Estimates, from a fitted model

Columns: ML-estimated atomic volume [Å³]; ML-estimated shear modulus G [GPa]
TaN2Au | 13.18 75
CaSbF5 [Pbcm] | 15.12 19.0
Ti₂Tl | 18.64 48.0
Ba2Co2NiS2O2 | 17.51 36.4
Sr2Al9Zn2AgO18 | 13.09 43.2
MgYCuSe₃ | 22.0 27.3
GdNi3B [Pm-3m] | 12.64 67
Y0.3La0.7Tl3 | 27.1 19.8
Ca₂CuH₆O₆ | 8.93 33.5
Yb4Sn3O9F6 | 12.81 62
GdRhSi | 18.31 53
Na₃ZrV₃NO₉ | 13.31 31.7
ZnSn₂Se₃ | 25.5 19.8
CeCuAsO | 16.80 45.5
SnNaAu₃ | 20.4 19.0
GdH7C2Ti2O8 | 9.89 23.8
Tl₂Zn₃S₄ | 22.5 20.1
Ba₂Zn₀.₈₅Cd₀.₁₅As₂ | 30.6 22.5
Sr₃ZrO₁₀ | 13.79 39.5
BaNd₂Sn₃O₁₀ | 13.73 82
Cr₂P₄SnO₁₄ | 12.57 46.7
orthorhombic Pt₂H₄Ir [Cmcm, #63] | 9.08 42.9
Zr₈H₁₇BrN₂O₈Re₂ | 10.92 40.8
GeI₄O₁₂ | 14.91 22.2
Li₂HfGe₃S₉ | 22.0 17.5
Li₂ReAgH₈N₂O₄ | 9.48 14.9
ScSi₁₂Pd₄ | 16.00 53
rhombohedral In₃Bi₅Cl₁₂ [R3c, #161] | 29.9 7.2
Ga₂Pt₂Sm | 18.44 30.6
LiY(ZrO₃)₂ | 12.31 78
Gd₂Ru₂Se₇ | 21.5 36.9
Hf₂₁Mn₈Bi₇C₁₂ | 16.17 78